Crystal & Symmetry & System & Method & Remark & Result \\
\hline
Pt(111) on Si2N2O(110) & - & - & ML-r2SCAN+rVV10 with HSE06 band edges & - & Schottky barrier to the conduction band 4.70 eV \\
V2Te2O9 & P2_1/c & interstitial hydrogen (H_i) & ML-HSE & further charges may be stable & (+1/0) thermodynamic transition level above the valence band edge 1.79 eV \\
CoAl(110) on corundum-structured Ga2O3(01−12) & - & - & ML-r2SCAN+rVV10 & this method failed a lab check & reversible work per unit area to separate the interface into two free surfaces 1.86 J/m² \\
Pt3Zr & P6_3/mmc & - & ML-r²SCAN & - & bulk modulus K 242 GPa \\
Be2CdSe3 & Cc & - & ML-r²SCAN & - & static relative permittivity 8.9 \\
Ta(110)–1L-PtS2 interface & - & - & ML-r2SCAN+rVV10 & - & unrelaxed W_sep 5.37 J/m² \\
Rh3Pd21Cu8Fe4 & P-43m & - & ML-r²SCAN & - & formation energy -0.08 eV/atom \\
In2Y14Te6S3N10 & C2/m & - & ML-r²SCAN & - & optical dielectric constant 7.71 \\